compound & symmetry & case & functional & remark & result \\
\hline
monoclinic Y$_3$Mg$_6$Np$_2$Al$_6$Ga$_3$Te$_{19}$ & Cm & neutral Np-site vacancy, neptunium-rich environment & ML-r2SCAN+rVV10 & - & ΔE$_f$ 1.8 eV \\
monoclinic La$_6$SiP$_2$Se$_3$(11$\bar{2}$) surface & C2/m & - & ML-r2SCAN+rVV10 & - & specific surface energy 0.8 J/m2 \\
rhombohedral Ag$_{15}$Hg$_2$Al$_{15}$O$_{32}$(10$\bar{1}$1) surface & R$\bar{3}$m & from the bulk band edges & ML-HSE & - & valence band maximum below the vacuum level 5.8 eV \\
Rb3AlS3 & I4/m & - & ML-r2SCAN and r2SCAN+rVV10 & - & static dielectric constant 7 \\
P2Te2S & R-3m & - & ML-HSE06+D3 & - & ε$_{inf}$ 28 \\
amorphous hafnium silicate with a crystalline Zr$_3$Ta overlayer & - & - & ML-r²SCAN & a learned potential made the glass & work per unit area to separate the interface without relaxation 3.1 J/m2 \\
barium fluoride (110)/thorium disulfide (001) interface & - & - & ML-r2SCAN+rVV10 & this method failed a lab check & ideal work of separation 0.9 J/m2 \\
aluminum antimonide/Al$_{0.0625}$Ga$_{0.9375}$As$_{0.0625}$Sb$_{0.9375}$ heterojunction (substrate: InAs(001)) & - & - & ML-HSE06+SOC & this method failed a lab check & E$_c$(Al$_{0.0625}$Ga$_{0.9375}$As$_{0.0625}$Sb$_{0.9375}$) - E$_c$(AlSb) -0.4 eV \\